Machine-learning estimates, not calculations

When a vacancy of Si next to interstitial Cr in diamond cubic Si is calculated with ML-predicted HSE06, the neutral-state association energy is 2.87 eV. We ran ML-estimated HSE06 on N on Se's site next to interstitial Cu in 2H-WSe2 and found that its binding energy (positive if they attract) (N_Se(-1) + Cu_i(+1) → N_Se–Cu_i(0)) is 0.89 eV. When an aluminum atom at an interstitial site paired with interstitial carbon in wurtzite AlN is calculated with ML-HSE06, the fixed-charge binding energy for Al_i(+3) + C_i(+2) → Al_i–C_i(+5) is -2.3 eV. We ran surrogate HSE06 on a complex of a P_Si substitution and Sc at a Si site in β-Si3N4 (space group P63/m) and found that its binding energy associated with P_Si(-1) + Sc_Si(-1) → P_Si–Sc_Si(-2) is -0.02 eV.